Q: What does ML-r2SCAN+rVV10 give for amorphous W57Ti31Fe12 oxide (remark: a learned potential made the glass)?
A: The formation energy is -2.50 eV/atom.

Q: What does ML-r2SCAN+rVV10 give for amorphous Si23.6B5.6Al6O64.7 (remark: a learned potential made the glass)?
A: The formation energy is -2.92 eV/atom.

Q: What does ML-r2SCAN+rVV10 give for amorphous zirconium-aluminum (86 at.% Zr and 14 at.% Al, ρ = 2.726 g/cm³) (remark: a learned potential made the glass)?
A: The formation energy is 0.12 eV/atom.

Task: estimate the ML-r2SCAN+rVV10 result for amorphous Si42Ga58 (remark: a learned potential made the glass).
Answer: formation energy 0.17 eV/atom